Estimated by a model fitted to DFT

When F-43m CdTe(110) on I-42m Cu2CdSnTe4(001) is calculated with ML-r2SCAN+rVV10, the work of separation is 0.32 J/m².